Learned estimates of DFT results for real and hypothetical materials:

Compound	Space group	Theory	Characteristic Debye temperature Θ [K]
monoclinic La3Zn2Sn3	C2/m	ML-r²SCAN	253
Bi8B8Ir7PtN8	R-3m	ML-r²SCAN	280
trigonal Sc2Ni4Be3	P-3m1	ML-r²SCAN	455
monoclinic Be7Fe6O21	C2/m	ML-r²SCAN	739
tetragonal YCo2PdPt7Au	P42/mcm	ML-r²SCAN	275
Nb2CCo	P4/mmm	ML-r²SCAN	506
Zr2WMn3	R-3m	ML-r²SCAN	379
BaZn2In6Sn2	Pmm2	ML-r²SCAN	146
hexagonal Mg3Si3Ni2Pt	P6/mmm	ML-r²SCAN	419
monoclinic Tm2GePPt2	P21/m	ML-r²SCAN	265
orthorhombic Y3Sc7Co3Sn4PdRh	Pmc21	ML-r²SCAN	327
hexagonal Y3PdZn3Si2	P-62m	ML-r²SCAN	355
Si4C4HF	P3m1	ML-r²SCAN	728
monoclinic Ba6SeTe5	C2/m	ML-r2SCAN+rVV10	186
trigonal Sr6NiPd	P-31c	ML-r²SCAN	162
trigonal ZrCo2Pd	P3m1	ML-r²SCAN	346
cubic ZnMn2Se4	Fd-3m	ML-r²SCAN	222
tetragonal MoNiCu6	I4/mmm	ML-r²SCAN	378
Ni2CrGa	I4/mmm	ML-r²SCAN	456
tetragonal Ca5Zr8ZnMoRu5	P4/mmm	ML-r²SCAN	291
orthorhombic Ca3Mg2Co10Si5C5	Cmcm	ML-r²SCAN	594
orthorhombic TbInF4	Pmc21	ML-r²SCAN	245
rhombohedral SrPdPb	R-3c	ML-r²SCAN	170
Ba4SnRuO8	P4/mmm	ML-r²SCAN	402
hexagonal HfTaAl2Ir4	P-6m2	ML-r²SCAN	331
tetragonal NiAs2O4	P42/mbc	ML-r2SCAN+U	353
cubic ordered Nb0.5Ta0.5V2	F-43m	ML-r²SCAN	288
monoclinic Sr3Rh2Ga2	C2/m	ML-r²SCAN	218
orthorhombic Hf3PdPt2In2Ga	Amm2	ML-r²SCAN	294
LaZnGa2Al	I-4m2	ML-r²SCAN	338
rhombohedral YMg4CuSi2	R-3m	ML-r²SCAN	459
monoclinic RhAlRuSe4	Cm	ML-r²SCAN	339